crystal; space group; case; functional; remark; ionization potential [eV]
cubic thorium pyrophosphate; -; (312) surface plane; ML-DFT-r2SCAN; -; 7.12
BeLa2Se4; Fd-3m; (100) surface plane; ML-r2SCAN+rVV10; -; 5.35
Cu2Si3O7; Cmc21; (110) surface; ML-r2SCAN+U; -; 5.81
Pt2MnZnO6; Cmmm; (021) surface plane; ML-DFT-r2SCAN; -; 5.50
RuFeO3; Pnma; (001) surface plane; ML-r2SCAN+U; -; 5.04
Ga2O5; Immm; (110) surface plane; ML-r2SCAN+rVV10; -; 6.41
YKO2; P6_3/mmc; (0001) surface plane; ML-DFT-r2SCAN; -; 1.82
Li2Ag8Pb5Mg5O20; I-4; (120) surface; ML-DFT-r2SCAN; -; 5.40
AlInP2; Pmc2_1; (001) surface plane; ML-DFT-r2SCAN; -; 5.36
ZnCa2O3; Imm2; (101) surface plane; ML-DFT-r2SCAN; -; 4.10
magnesium dihydroxide (Mg(OH)2); P-3m1; (0001) surface plane; ML-DFT-r2SCAN; -; 4.59
CdLiCsS2; I-4m2; (001) surface plane; ML-DFT-r2SCAN; -; 2.82
MgSr2Sb2; Pnma; (011) surface plane; ML-r2SCAN+rVV10; -; 3.37
AlGa2N3; Cmc2_1; (100) surface plane; ML-DFT-r2SCAN; -; 6.13
Na3Ba2Cl7; Cmc21; (100) surface; ML-DFT-r2SCAN; -; 6.87
KCuMnF6; F-43m; (110) surface; ML-r2SCAN+U; -; 7.28
InLaSn2O5; I4/mcm; (101) surface plane; ML-DFT-r2SCAN; -; 4.77
SnBeAs2; Pna2_1; (120) surface plane; ML-r2SCAN+rVV10; -; 5.11
Ca7AsO16; Cm; (001) surface plane; ML-DFT-r2SCAN; -; 5.07
Mg4As2O; Cmce; (010) surface; ML-r2SCAN+rVV10; -; 4.28
TiLaSbO6; P312; (0001) surface plane; ML-r2SCAN+U; -; 5.24
Al2In4O9; C2/m; (100) surface plane; ML-DFT-r2SCAN; -; 6.54
PtZn2O4; R-3; (21-31) surface plane; ML-DFT-PBEsol; -; 5.48
BaBiSe2F; Pmn21; (010) surface; ML-r2SCAN+rVV10; -; 5.38
Sr3PBO3; P6_3/mmc; (11-28) surface plane; ML-DFT-r2SCAN; -; 2.67
BiLiI4; C2/m; (001) surface plane; ML-r2SCAN+D4; -; 6.55
RbCs4Br5; Immm; (123) surface plane; ML-r2SCAN+rVV10; -; 5.78
Al2BeGd2O7; P-42_1m; (201) surface plane; ML-DFT-r2SCAN; -; 6.02
AlK2I5; C2/m; (110) surface plane; ML-DFT-r2SCAN; -; 6.12
Nd3IrO7; P21/c; (001) surface; ML-DFT-r2SCAN; 4f levels left out; 4.55
Al3MgAs3Te; Pmn2_1; (210) surface plane; ML-DFT-r2SCAN; -; 5.65
Cs4SnTe4; P-43m; (211) surface; ML-DFT-r2SCAN; -; 3.64